# Estimates from a network trained on simulations for possibly hypothetical materials (not first-principles results)

formula  space group  system  theory  remark  result
V2MgO4  Pbcm  -  ML-r²SCAN+U  without LO-TO splitting  ω_max(Γ) 691 cm⁻¹
Ti2Ca3O7 (110)  I4/mmm  from the bulk band edges  ML-DFT-HSE06  -  VBM depth below vacuum 6.92 eV